Estimated by a model fitted to DFT

tetragonal ZrO2, Sn(Zr) diffusing via V(Zr) in charge state -4 / ML-r2SCAN / rate-limiting migration barrier: 2.94 eV
zinc-blende GaAs, Ca replacing a Ga atom paired with Sr replacing a Ga atom / ML-predicted HSE06 / energy lowering upon pairing, Ca_Ga(-1) + Sr_Ga(+1) → Ca_Ga–Sr_Ga(0): 0.36 eV
Hf0.5Zr0.5O2 in hafnia's polar orthorhombic form, with Hf and Zr in alternate (001) planes, vacant Zr site immediately neighbouring a vacancy on the Hf sublattice / estimated HSE06 / binding energy for all-neutral constituents: 1.33 eV
AlN in P63mc, vacancy-mediated S_N (V_N partner), q = +4, wurtzite / estimated r2SCAN / migration barrier: 2.79 eV
rutile TiO2, nearest-neighbor pair of W substituting for Ti and Sn at a Ti site / ML-HSE06 / binding energy when E_F lies at the host's own trapped hole's level: 0.02 eV
wurtzite ZnO, Ag on Zn's site next to Hf on Zn's site / ML-HSE06 / E_B (neutral): 2.45 eV
zircon-type ZrSiO4, nearest-neighbor pair of interstitial K and Li replacing a Si atom / ML-estimated HSE06 / defect-pair binding energy for Li_Si(-3) + K_i(+1) → Li_Si–K_i(-2): 1.92 eV
monoclinic HfO2 in P21/c, Sc substituting for Hf paired with a N atom at an interstitial site / surrogate HSE06 / binding energy of the +2 complex: 1.4 eV